Calculated results with some random noise added

approximate HSE06 run on HfO2 (Pca21), C on O's site next to Zr on Hf's site finished: binding energy (positive if they attract) (C_O(-2) + Zr_Hf(0) → C_O–Zr_Hf(-2)) = 0.31 eV
approximate HSE06 run on β-Ga2O3, N–Ge complex (NO–GeGa) (remark: the host may rearrange around Ge_Ga–N_O(+3)) finished: binding energy (positive if they attract) (Ge_Ga(+1) + N_O(+2) → Ge_Ga–N_O(+3)) = -0.87 eV
approximate HSE06 run on diamond cubic Si (Fd-3m), Zn on Si's site next to interstitial Cu finished: binding energy (positive if they attract) (Fermi level at mid-gap) = 1.12 eV
approximate HSE06 run on α-quartz SiO2 (P3221, #154), vacancy–P complex (VSi–PSi) (remark: P_Si–v_Si(-3) may not be converged; v_Si(-4) may not be converged) finished: binding energy (positive if they attract) (P_Si(+1) + v_Si(-4) → P_Si–v_Si(-3)) = 4.01 eV
approximate HSE06 run on HfZrO4 (Pc, #7), Ta–Al complex (TaHf–AlZr), ordered arrangement of the alloy atoms finished: binding energy (positive if they attract) (between neutral defects) = 3.86 eV
approximate HSE06 run on α-Al2O3 (R-3c), Cl on O's site next to a vacancy of O finished: binding energy (positive if they attract) (Cl_O(+1) + v_O(+2) → Cl_O–v_O(+3)) = -0.44 eV
approximate HSE06 run on 2H-AlN, vacancy–C complex (VAl–CN) (remark: C_N–v_Al(+3) can rearrange into a lower defect; C_N–v_Al(+3) may not be converged; C_N–v_Al can rearrange into a lower defect; v_Al can rearrange into a lower defect) finished: binding energy (positive if they attract) (C_N(+1) + v_Al(+1) + h⁺ → C_N–v_Al(+3)) = 6.59 eV
approximate HSE06 run on wurtzite GaN, H–vacancy complex (H(i)–Vac(Ga)) finished: binding energy (positive if they attract) (between neutral defects) = 4.88 eV